Machine-learning estimates, not calculations

Task: estimate the estimated r²SCAN+rVV10 result for a Ni(110)/Co<sub>2</sub>Al<sub>9</sub>(001) stack.
Answer: work of separation 4.59 J/m²

Q: What does estimated r²SCAN+rVV10 give for a Ca<sub>2</sub>Nb<sub>2</sub>O<sub>7</sub>(110)/SiC(110) [F-43m] stack?
A: The work of separation is 1.35 J/m².

Q: What does estimated r²SCAN+rVV10 give for Cr(110) on a Mo-terminated SrMoO<sub>3</sub>(001) substrate (remark: this method has passed no lab check, and failed one on pairs that react)?
A: The work of separation is 2.94 J/m².

Task: estimate the estimated r²SCAN+rVV10 result for Fm-3m Al(110) on I4/mmm Sr2TiO4(001) (remark: this method failed a lab check: work of separation).
Answer: work of separation 1.11 J/m²

Task: estimate the estimated r²SCAN+rVV10 result for an YSb(100)/TiIr<sub>3</sub>(100) stack.
Answer: work of separation 3.07 J/m²

Task: estimate the estimated r²SCAN+rVV10 result for P63mc GaN(0001)A on Fd-3m Si(111).
Answer: work of separation 3.09 J/m²

Task: estimate the estimated r²SCAN+rVV10 result for a Nb<sub>3</sub>Pt(110)/LiTl(110) stack.
Answer: work of separation 2.46 J/m²

Task: estimate the estimated r²SCAN+rVV10 result for a TiGa<sub>3</sub>(112)/ScS(100) stack.
Answer: work of separation 1.72 J/m²